compound & symmetry & functional & dE_g/dP [meV/GPa] \\
\hline
SrLaCuRuC$_6$ & P3, #143 & ML-DFT (r2SCAN) & -13 \\
BiSF & P63/mmc & ML-DFT (r2SCAN) & -17 \\